A machine-learned model estimated all of the following values to approximate the stated functional; they are not calculations or measurements. Some random noise has been added.

Density functional theory with ML-HSE06 puts the pairing energy (isolated neutral defects minus neutral pair, positive if bound) for the nearest-neighbour pair of a single Ag atom replacing Si and one Sr atom in place of a host Si atom in SiGe, ordered as zinc blende (the real alloy is random) at about 0.9 eV.
ML-HSE06 predicts the neutral-pair binding energy (positive when the pair is more stable than its separate neutral parts) for ZnS (F-43m) with the vanadium-on-Zn substitution sitting right next to the S vacancy to be 1.4 eV.
Evaluating the neutral complex binding energy for an extra Pt atom between lattice sites adjacent to one Nb atom in an interstitial position in Ge (Fd-3m) with ML-HSE06 gives about 0.80 eV.
Question: For the first-neighbour pair formed by W at a site normally held by Ge and substitutional N on the Ge site in SiGe (F-43m), what is the neutral-pair binding energy (positive when the pair is more stable than its separate neutral parts) in ML-HSE06? Answer: about 1.6 eV.
For the neutral-state binding energy of a substitutional Zn atom next to the Au_i defect in germanium, ML-HSE06 yields about 1.2 eV.
For the nearest-neighbour pair of a single Sc adatom and the Nb adatom in monolayer MoS2, the binding energy (energy released when two neutral defects form a neutral pair) at the ML-HSE06 level of theory is 2.6 eV.
[ML-r2SCAN] The bulk-to-interface transfer energy (dopant energy at the best interface site minus that in the semiconductor) for a single Bi atom replacing Si at the junction of CaPb3 and Si(001) (remark: an idealized interface) is -2.08 eV.
Entry for a complex of the P-on-O substitution and an extra Fe atom between lattice sites at nearest-neighbour separation in SnO2: ML-HSE06 pair dissociation energy (energy needed to split the neutral pair into isolated neutral defects) = 2.69 eV.
Here the incremental binding energy (separate cluster and interstitial minus the combined complex, all neutral) for the Co_i defect attached to a dopant-vacancy complex of composition N4V in Ge (Fd-3m) is given by ML-HSE06 as 0.25 eV.
As for the first-neighbour pair formed by W on the Si sublattice and Br at a site normally held by Si in SiGe, the neutral complex binding energy with ML-HSE06 comes out at 1.26 eV.
Evaluating the segregation energy per dopant atom for one Hf atom in an interstitial position at an interface site in the WGe2/Si(001) stack (remark: an idealized interface) with ML-r2SCAN gives -3.07 eV.
Note on one Sb atom in place of a host Si atom at the amorphous La0.8Si0.2O1.6/Si(001) interface (remark: an idealized interface; a learned potential made the glass): segregation energy with ML-r2SCAN is 0.0 eV.
Entry for the Na(110)/SrF2(111) (fluorite structure) junction incorporating B at an areal density of 7.0 nm^-2 (remark: not checked against measurements): ML-r2SCAN work of separation after relaxation = 0.1 J/m².
